Surrogate-model predictions

bixbyite Sc2O3 (Ia-3), migration of the La(Sc)–V(Sc) pair, q = -3
functional: ML-r²SCAN
migration barrier: 2.78 eV

TiO2 (P42/mnm), H migration by the interstitial mechanism, rutile, charge -1
functional: ML-estimated HSE06
migration barrier: 0.94 eV

AlN, defect pair of an indium dopant on an aluminum site and a tin dopant on an aluminum site (InAl–SnAl)
functional: ML-HSE06
pairing energy for In(Al)⁰ + Sn(Al)¹⁻ -> (In(Al)–Sn(Al))¹⁻ (energy cost of separating the pair): 0.12 eV

β-Ga2O3 (C2/m), Si on Ga's site next to interstitial Li
functional: ML-HSE06
pairing energy for neutral pair from neutral constituents (energy cost of separating the pair): -0.36 eV

β-Si3N4, defect pair of a sodium dopant on a silicon site and chromium in an interstitial position (Na(Si)–Cr(i))
functional: ML-estimated HSE06
pairing energy for Na(Si)³⁻ + Cr(i)¹⁺ -> (Na(Si)–Cr(i))²⁻ (energy cost of separating the pair): 2.81 eV

monoclinic HfO2 (P2_1/c), defect pair of a phosphorus dopant on an oxygen site and a silicon dopant on a hafnium site (PO–SiHf)
functional: surrogate HSE06
pairing energy for P(O)¹⁻ + Si(Hf)⁰ -> (P(O)–Si(Hf))¹⁻ (energy cost of separating the pair): 1.79 eV

Ge, defect pair of a substitutional bismuth dopant and a substitutional tellurium dopant (BiGe–TeGe)
functional: surrogate HSE06
pairing energy for Bi(Ge)¹⁺ + Te(Ge)²⁺ + 2 e⁻ -> (Bi(Ge)–Te(Ge))¹⁺ (energy cost of separating the pair): 0.33 eV

theta-Al2O3, defect pair of an indium dopant on an aluminum site and a nitrogen dopant on an oxygen site (InAl–NO)
functional: ML-estimated HSE06
pairing energy for neutral pair from neutral constituents (energy cost of separating the pair): 0.05 eV

GaAs, defect pair of a gallium antisite on the arsenic site and manganese in an interstitial position (Ga(As)–Mn(i))
functional: ML-HSE06
remark: shallow levels aren't counted
acceptor level (0/1-) above E_v: 0.94 eV

quartz (SiO2) (P3_221), defect pair of an arsenic dopant on a silicon site and a boron dopant on a silicon site (AsSi–BSi)
functional: ML-HSE06
remark: shallow levels aren't counted
transition level (0/2-) below E_c: 2.38 eV

fluorite-type CaF2 (Fm-3m), lanthanum diffusing interstitially, q = +3
functional: ML-HSE06
migration barrier: 2.2 eV

InP, copper diffusing interstitially, q = +2
functional: ML-estimated r²SCAN
migration barrier: 0.69 eV

α-quartz GeO2 (P3_121), iron diffusing interstitially, q = +1
functional: ML-estimated HSE06
migration barrier: 0.13 eV

4H-SiC (P6_3mc), defect pair of a germanium dopant on a carbon site and a sulfur dopant on a carbon site (GeC–SC)
functional: ML-predicted HSE06
remark: shallow levels aren't counted
donor level (1+/0) above E_v: 2.77 eV

ZnO, defect pair of a magnesium dopant on a zinc site and fluorine in an interstitial position (Mg(Zn)–F(i))
functional: surrogate HSE06
remark: shallow levels aren't counted
donor level (1+/0) above E_v: 0.2 eV

Si, defect pair of a substitutional lanthanum dopant and a substitutional sulfur dopant (LaSi–SSi)
functional: estimated HSE06
remark: shallow levels aren't counted
double donor level (2+/1+) below E_c: 1.13 eV

MgO, defect pair of a beryllium dopant on a magnesium site and beryllium in an interstitial position (Be(Mg)–Be(i))
functional: surrogate HSE06
pairing energy for Be(Mg)⁰ + Be(i)²⁺ -> (Be(Mg)–Be(i))²⁺ (energy cost of separating the pair): 1.06 eV

2H-MoS2 (P63/mmc), In on Mo's site next to Se on S's site
functional: ML-HSE06
pairing energy for neutral pair from neutral constituents (energy cost of separating the pair): -0.03 eV

AlAs (F-43m), Ga migration by the interstitial mechanism, zinc-blende, charge +3
functional: ML-estimated r²SCAN
migration barrier: 1.22 eV

antiferrodistortive TiSrO3, defect pair of a scandium dopant on a strontium site and a tantalum dopant on a titanium site (ScSr–TaTi)
functional: estimated HSE06
pairing energy for Sc(Sr)¹⁺ + Ta(Ti)¹⁺ -> (Sc(Sr)–Ta(Ti))²⁺ (energy cost of separating the pair): -0.06 eV

ordered Hf0.5Zr0.5O2 (Pc), defect pair of a silicon dopant on a zirconium site and the oxygen self-interstitial (Si(Zr)–O(i)), alloy in an ordered configuration
functional: ML-predicted HSE06
remark: shallow levels aren't counted
donor level (1+/0) above E_v: 1.13 eV

h-BN (P63/mmc), Ge on B's site next to Si on B's site
functional: estimated HSE06
pairing energy for Ge(B)¹⁻ + Si(B)¹⁻ -> (Ge(B)–Si(B))²⁻ (energy cost of separating the pair): 0.18 eV

ZnGaInO4 (P2/m), defect pair of a nitrogen dopant on an oxygen site and a tellurium dopant on an oxygen site (NO–TeO), alloy in an ordered configuration
functional: ML-estimated HSE06
pairing energy for N(O)⁰ + Te(O)⁰ -> (N(O)–Te(O))⁰ (energy cost of separating the pair): 0.21 eV

diamond (C), defect pair of beryllium in an interstitial position and nickel in an interstitial position (Be(i)–Ni(i))
functional: ML-predicted HSE06
remark: shallow levels aren't counted
donor level (1+/0) above E_v: 2.79 eV